Properties predicted by machine learning for materials that may not exist (not first-principles results)

Sr8Mg3Ga6Ag6Au3 (I4/mmm) was studied in ML-r2SCAN, where its reflectance (633 nm) equals 62.7 %.

Rb2MnTeO6 (P-31c, No. 163) was studied in ML-r2SCAN, where its electron Frohlich coupling equals 8.2.

Within ML-r2SCAN, Pr3Cd4Pt4F (P42/mnm) is found to have a mean interband ε2 from 800 to 2500 nm of 36.9.

BaCoN3 (Cmcm) was studied in ML-r2SCAN, where its hydrostatic bulk modulus equals 64 GPa.